Machine-learning estimates, not calculations

Within ML-HSE06, substitutional Fe on the Hf site paired with a single Li interstitial at nearest-neighbour distance in monoclinic HfO2 (remark: shallow levels aren't counted) is found to have a +1/0 level relative to the VBM of 0.82 eV.

Within estimated HSE06, a nearest-neighbor pair of P substituting for Si and Be replacing a Hf atom in zircon-type HfSiO4 (remark: shallow levels aren't counted) is found to have a transition level above valence band (0/-1) of 1.01 eV.

The Ni interstitial as a nearest neighbour of the Mn-on-Al substitution in B3 AlAs was studied in ML-predicted HSE06 (remark: shallow levels aren't counted), where its ε(+2/+1) − E_V equals 0.07 eV.

Within ML-predicted HSE06, a nearest-neighbor pair of a Sb_Ge substitution and bismuth replacing a germanium atom in zinc-blende SiGe (an ordered alloy) (remark: shallow levels aren't counted) is found to have a position of the +2/0 level above the VBM of 1 eV.

Within surrogate HSE06, substitutional Be on the Ti site immediately neighbouring Ga occupying one Ti site in anatase TiO2 (I41/amd) (remark: shallow levels aren't counted) is found to have a transition level above valence band (0/-1) of 0.98 eV.

Within ML-HSE06, In on Ga's site next to Sr on Ga's site in wurtzite GaN (P63mc) (remark: shallow levels aren't counted) is found to have a transition level above valence band (0/-1) of 0.69 eV.

Within ML-HSE06, a complex of an extra N atom between lattice sites and the Ge_Hf substitutional defect at nearest-neighbour separation in Hf0.5Zr0.5O2 in hafnia's polar orthorhombic form, with Hf and Zr in alternate (001) planes (remark: shallow levels aren't counted) is found to have a transition level for -1/-2 relative to the VBM of 4.73 eV.

Within surrogate HSE06, a nearest-neighbor pair of Sc at a Sn site and Hf substituting for Sn in rutile SnO2 (P42/mnm) (remark: shallow levels aren't counted) is found to have a thermodynamic +1/0 level above the valence band of 0.45 eV.